This document contains no calculations or measurements, only machine-learned estimates of what each named method would give. Some random noise has been added.

Result for a single Pt interstitial next to the Co_Ge substitutional defect in Ge, surrogate HSE06 level, pairing energy (isolated neutral defects minus neutral pair, positive if bound): 1.7 eV.
The surrogate HSE06 data give the capture energy (drop in energy on adding one neutral interstitial to the neutral cluster) for one Zr atom in an interstitial position bound to the vacancy-centred As3V cluster in silicon as 2.2 eV.
For germanium with a substitutional Mg atom sitting right next to substitutional Li (remark: all defects neutral), the binding energy at the surrogate HSE06 level of theory is 1.5 eV.
The predicted pair binding strength (energy by which the neutral pair lies below its separate neutral constituents) for a defect pair in SiGe, ordered as zinc blende (the real alloy is random) with the As-on-Si substitution next to a single Zr interstitial, using surrogate HSE06, is 0.6 eV.
The surrogate HSE06 value of the cumulative binding energy for a complex of one vacancy and one As and one Se on adjoining lattice sites in silicon (remark: all defects neutral) is about 4.9 eV.
Entry for the defect in Si made by adding the Mo interstitial to the dopant-decorated vacancy S4V: surrogate HSE06 trap binding energy (last interstitial only, all species neutral, positive if trapped) = 0.4 eV.
The complex binding energy (sum of the two neutral formation energies minus that of the neutral pair) that surrogate HSE06 assigns to an interstitial Ni atom immediately neighbouring the Ru-on-Ge substitution in Ge is 1.0 eV.
According to surrogate HSE06, the defect-pair binding energy for substitutional Sb on the Si site and the Fe-on-Si substitution side by side in SiGe (remark: all defects neutral) equals 1.32 eV.
When a substitutional Ta atom directly beside B at an interstitial site in Ge (Fd-3m) (remark: all defects neutral) is treated with surrogate HSE06, the pair binding energy is about 1.93 eV.
For the binding energy (cost of moving the two defects far apart, all species neutral) of a complex of the Sn_Si substitutional defect and Pd at a site normally held by Ge at nearest-neighbour separation in SiGe (F-43m), surrogate HSE06 yields 0.4 eV.
For the SeV cluster in Ge with interstitial Ti attached, we find the surrogate HSE06 trapping energy (energy released when the neutral cluster binds one more neutral interstitial) to be 2.9 eV.
Evaluating the stepwise interstitial binding energy for the Zr_i defect trapped by a monovacancy with two Sn substituted in its first shell in Si (remark: all defects neutral) with surrogate HSE06 gives 2.3 eV.
[surrogate HSE06] The binding energy (neutral pair relative to its separate neutral parts, positive if bound) for the C-on-Ge substitution and Cr at an interstitial site in adjacent positions in the germanium lattice is about 1.9 eV.
For a defect pair in germanium with the F_Ge substitutional defect next to the Li interstitial, we find the surrogate HSE06 pair binding energy (neutral charge states, negative if unbound) to be about 1.67 eV.
This section concerns the 1NN complex of a single Ta atom replacing Si with a single Cd atom replacing Si in SiGe, whose pair binding strength (energy by which the neutral pair lies below its separate neutral constituents) in surrogate HSE06 is about 1.3 eV.
The defect-pair binding energy (all species neutral, positive for attraction) for Al substituting for Si as a nearest neighbour of the Sb_Si substitutional defect in silicon, according to surrogate HSE06, is 1.8 eV.
The surrogate HSE06 prediction for the binding energy (energy released when two neutral defects form a neutral pair) of the 1NN complex of Fe on a host lattice site with interstitial Pd in silicon is 1.9 eV.
